To the reader: each result here is what a machine-learned model estimates the named functional would give, not a calculation or measurement. Some random noise has been added.

Here the work of separation for Ir(111) in contact with polar orthorhombic hafnia-type HfO2(110) across an interface containing fluorine at 8.2 atoms per nm² (remark: not checked against measurements) is given by estimated r2SCAN meta-GGA as about 1.7 J/m².
In this work, the separation energy per unit area (after relaxation, impurity kept on the side that minimizes the energy) for Ir(111) on tetragonal zirconia-type HfO2(101) with nitrogen at an areal density of 6.7 nm^-2 between them (remark: this method failed a lab check: a work of adhesion's change between two substrates) at the estimated r2SCAN+rVV10 level is about 1.0 J/m².
Our estimated r2SCAN+rVV10 estimate of the interfacial work of separation (both surfaces relaxed, impurity retained by the one that binds it more strongly) for Tl(0001) on NbB(111) with a sheet density of 1.3e15 carbon atoms per cm² trapped beneath the film (remark: this method has passed no lab check, and failed one on pairs that react) is about 0.6 J/m².
With the estimated r2SCAN meta-GGA functional, the relaxed interfacial work of separation for Ir(111) on KCl(001) with carbon impurities at 1.0e15 cm⁻² where the two meet (remark: not checked against measurements) works out to 0.1 J/m².
The estimated r2SCAN+rVV10 number for the work of separation of CoSi(001) coated with Hf(0001), with oxygen impurities at 1.3e15 cm⁻² at the boundary (remark: this method has passed no lab check, and failed one on pairs that react) is about 2.4 J/m².
The estimated r2SCAN meta-GGA result for the relaxed separation work of B-terminated TiB2(0001) coated with Au(111), with 0.71 ML of hydrogen at the boundary (remark: not checked against measurements) is about 0.5 J/m².
Next is an interface holding 9.1e14 magnesium atoms per square centimetre between Ag(001) and WO2(111) (remark: not checked against measurements), where estimated r2SCAN meta-GGA puts the interfacial work of separation (both surfaces relaxed, impurity retained by the one that binds it more strongly) at 1.5 J/m².
The estimated r2SCAN+rVV10 value of the relaxed work of separation (cost per unit area of detaching the film, with the impurity on the more favourable face) for Pd(111) in contact with rutile-type TiO2(101) across an interface containing phosphorus at a coverage of 0.87 ML (remark: this method failed a lab check: a work of adhesion's change between two substrates) is 0.75 J/m².
For Pt(111) on Al2SiO5(101) with 1.3e15 atoms/cm² of fluorine where the two meet (remark: this method failed a lab check: a work of adhesion's change between two substrates), we find the estimated r2SCAN+rVV10 relaxed adhesion energy (work per area to split the interface, minimized over which surface keeps the impurity) to be about 1.0 J/m².
The estimated r2SCAN meta-GGA result for the relaxed film-substrate work of separation of an overlayer of Tl(0001) on KBr(001) with 7.0e14 carbon atoms per square centimetre at the buried interface (remark: not checked against measurements) is 0.08 J/m².
For the In(101)/Nb-terminated NbB2(0001) boundary decorated with 2.7 atoms of chromium per square nanometre (remark: this method has passed no lab check, and failed one on pairs that react), the relaxed adhesion energy (work per area to split the interface, minimized over which surface keeps the impurity) at the estimated r2SCAN+rVV10 level of theory is about 3.6 J/m².
Method: estimated r2SCAN+rVV10; property: work of separation (relaxed, with the impurity staying on whichever surface gives the lower energy); structure: MgF2(110) coated with NiAl(110), with sulfur at 11.4 atoms per nm² at the boundary (remark: this method failed a lab check: a work of adhesion's change between two substrates); value: about 0.38 J/m².
The estimated r2SCAN+rVV10 data give the film-substrate work of separation (including relaxation, with the impurity remaining on the surface where it is more stable) for Pd(111) on Zr-terminated ZrB2(0001) with 0.44 ML of hydrogen trapped beneath the film (remark: this method has passed no lab check, and failed one on pairs that react) as 3.97 J/m².
The estimated r2SCAN+rVV10 number for the interfacial work of separation (both surfaces relaxed, impurity retained by the one that binds it more strongly) of the Al3Sc(111)/PtCoO2(01-12) interface after the addition of oxygen at a dose of 1.1e15 cm^-2 (remark: this method has passed no lab check, and failed one on pairs that react) is 2.05 J/m².
Method: estimated r2SCAN meta-GGA; property: work of separation; structure: TiAl(101)/CaF2(111) with nitrogen at an areal density of 8.9 nm^-2 between film and substrate (remark: not checked against measurements); value: 0.49 J/m².
At the estimated r2SCAN+rVV10 level, the impurity-modified work of separation for the In(101)/YF3(111) interface after the addition of chlorine at 7.6 atoms per nm² (remark: this method failed a lab check: a work of adhesion's change between two substrates) is 0.5 J/m².
